Machine-learning estimates, not calculations

the Ir(110)/InAs(110) interface was studied in ML-r2SCAN+rVV10 (remark: this method failed a lab check: work of separation), where its work of separation equals 2.8 J/m².
Within ML-r2SCAN+rVV10, Pnma Pt2Ge3(001) on I4/mmm Pt2Si(100) is found to have a work of separation of 2.2 J/m².